| formula | space group | method | result |
|---|---|---|---|
| orthorhombic Tl14FeRu2Rh7 | Pbam, No. 55 | ML-r2SCAN meta-GGA | predicted band gap 0.0 eV |
| Mg2Pd3CuSi4 | P-4m2 | ML-r2SCAN meta-GGA | enthalpy of formation -0.4 eV per atom |